Surrogate-model predictions for materials that may not exist (not first-principles results):

Sr2Mg12Ag5 [R-3m] by ML-r²SCAN -> E_coh per atom 2.1 eV atom⁻¹
cubic CaFe [Pm-3m] by ML-r²SCAN -> E_coh per atom 3.0 eV atom⁻¹
trigonal Y2Zn6CoTe2PtS [P3m1] by ML-r²SCAN -> E_coh per atom 3.4 eV atom⁻¹
tetragonal Sc5Co2AuIn2 [P4/mbm] by ML-r²SCAN -> E_coh per atom 4.3 eV atom⁻¹
ZrAgN [Cmcm] by ML-r²SCAN -> E_coh per atom 5.6 eV atom⁻¹
tetragonal ScRh2Pt [P4/mmm] by ML-r²SCAN -> E_coh per atom 6.0 eV atom⁻¹
monoclinic AgInAs [P21/c] by ML-r²SCAN -> E_coh per atom 2.8 eV atom⁻¹
orthorhombic Al6ZnSi6GePd10 [Immm] by ML-r²SCAN -> E_coh per atom 4.5 eV atom⁻¹
tetragonal Ba2MgCu11Sn4Ge [P-4m2] by ML-r²SCAN -> E_coh per atom 3.6 eV atom⁻¹
monoclinic BiBrCl6 [C2/c] by ML-r2SCAN+rVV10 -> E_coh per atom 2.2 eV atom⁻¹
In2Zr2TiS6 [C2/m] by ML-r²SCAN -> E_coh per atom 4.8 eV atom⁻¹
hexagonal ScZn3 [P63/mmc] by ML-r²SCAN -> E_coh per atom 2.4 eV atom⁻¹
tetragonal Ir14Ni [P42/mnm] by ML-r²SCAN -> E_coh per atom 6.9 eV atom⁻¹
orthorhombic NH4CdPO4 [Pna21] by ML-r²SCAN -> E_coh per atom 4.1 eV atom⁻¹
monoclinic Ag2ScRuO5 [C2/m] by ML-r²SCAN -> E_coh per atom 4.9 eV atom⁻¹
triclinic Ti8Co [P-1] by ML-r²SCAN -> E_coh per atom 4.7 eV atom⁻¹
monoclinic Cs2TeO4 [P2/c] by ML-r²SCAN -> E_coh per atom 3.6 eV atom⁻¹
tetragonal NiPt12Zn3 [P4/mmm] by ML-r²SCAN -> E_coh per atom 5.1 eV atom⁻¹
LiMgSi2Te4 [Fmm2] by ML-r2SCAN+rVV10 -> E_coh per atom 3.3 eV atom⁻¹
tetragonal Sc9Cr4N16 [I-4m2] by ML-r²SCAN -> E_coh per atom 5.9 eV atom⁻¹
orthorhombic V6AlTe3 [Cmcm] by ML-r²SCAN -> E_coh per atom 4.2 eV atom⁻¹
CaY5Zn6 [Cmmm] by ML-r²SCAN -> E_coh per atom 3.0 eV atom⁻¹
Sc12GaCl3O4 [P3] by ML-r²SCAN -> E_coh per atom 5.2 eV atom⁻¹
tetragonal TiCoRuGa [P4/nmm] by ML-r²SCAN -> E_coh per atom 5.2 eV atom⁻¹